ML-r2SCAN meta-GGA predicts that Ca7Ge [Fm-3m] has a F_vib(200 K) of -9 meV atom⁻¹.
ML-r²SCAN+rVV10 and r²SCAN gives cubic Al₃YSb₄ [P4̄3m] an average energy of the polar longitudinal-optic modes of 31 meV.
ML-r²SCAN+rVV10 gives Sr5Ti2Bi6 [Pbam] an E_coh (SOC) of 3.3 eV per atom.
ML-r²SCAN+rVV10 predicts that monoclinic CrCuS₄ [C2/m] has a D(E_F) with spin-orbit interaction of 0.23 per eV per atom.